Estimated by a model fitted to DFT

P-1 HfZrO$_{4}$(001) [baddeleyite (001)] grown on Fm-3m NaF(100); estimated r2SCAN+rVV10; work of separation 0.8 J/m²
Fm-3m Ac(111) on Fm-3m La(111); estimated r2SCAN+rVV10; work of separation 1.6 J/m²
Pm-3m HoTl(110) grown on Pm-3m LaAlO$_{3}$(110); estimated r2SCAN+rVV10 (remark: this method failed a lab check: work of separation); work of separation 2.1 J/m²
P6$_{3}$/mmc TaS$_{2}$(0001) grown on C2/m TaAs$_{2}$(10-1); estimated r2SCAN+rVV10; work of separation 0.5 J/m²
Fm-3m Al(111) grown on Pm-3m RuAl(100); estimated r2SCAN+rVV10; work of separation 6.3 J/m²
C2/m NbTe2(20-1) on P-3m1 PtSe2(0001); estimated r2SCAN+rVV10; work of separation 0.4 J/m²
I4/mmm NbPd$_{3}$(101) grown on R-3m Bi(01-15); estimated r2SCAN+rVV10; work of separation 2.5 J/m²
Cmcm CrB(111) on P63/mmc Co(0001); estimated r2SCAN+rVV10; work of separation 4.6 J/m²
P6222 NbGe2(10-11) on C2/m Ni3Sn4(100); estimated r2SCAN+rVV10; work of separation 2.6 J/m²
C2/c LaNbO4(110) on Pnma BaCO3(001); estimated r2SCAN+rVV10; work of separation 1.2 J/m²
P63/mmc Mg(0001) on P-43m Cu3NbS4(110); estimated r2SCAN+rVV10 (remark: this method failed a lab check: work of separation); work of separation 1 J/m²
Fm-3m PbTe(110) grown on Pnnm In$_{4}$Te$_{3}$(010); estimated r2SCAN+rVV10; work of separation 0.4 J/m²
Pnma Ir$_{2}$Si(010) grown on Ibam Ti$_{6}$Ge$_{5}$(010); estimated r2SCAN+rVV10; work of separation 3.9 J/m²
Pm-3m VIr3(111) on I4/mmm TiH2(101); estimated r2SCAN+rVV10; work of separation 3.7 J/m²
P6$_{3}$/mmc Zn(0001) grown on R-3m B$_{6}$O(0001); estimated r2SCAN+rVV10 (remark: this method failed a lab check: work of separation); work of separation 2.2 J/m²
Pbcn W$_{2}$C(010) grown on Pm-3m TmTl(111); estimated r2SCAN+rVV10; work of separation 3.4 J/m²
Fd-3m HfW$_{2}$(111) grown on I4/mcm W$_{5}$Si$_{3}$(101); estimated r2SCAN+rVV10; work of separation 5.5 J/m²
R-3c InF3(0001) on R-3c Ga2O3(0001); estimated r2SCAN+rVV10; work of separation 1.4 J/m²
P6$_{3}$/mmc MnAs(10-10) grown on P6/mmm LaGa$_{2}$(10-12); estimated r2SCAN+rVV10; work of separation 1.7 J/m²
P4$_{2}$/mnm MoO$_{2}$(001) grown on Cmcm CrB(111); estimated r2SCAN+rVV10; work of separation 2.3 J/m²
C2/c BiO$_{2}$(100) grown on 4H SiC(11-20); estimated r2SCAN+rVV10; work of separation 2.1 J/m²
P63/mmc Pt2B(10-10) on Pm-3m BaNbO3(111); estimated r2SCAN+rVV10; work of separation 3.5 J/m²
Pmmn RuB2(001) on P-421m AgYTe2(101); estimated r2SCAN+rVV10 (remark: this method failed a lab check: work of separation); work of separation 1.8 J/m²
I4/mcm Fe$_{2}$B(001) grown on Fm-3m MnS(100); estimated r2SCAN+rVV10 (remark: this method failed a lab check: work of separation); work of separation 2.1 J/m²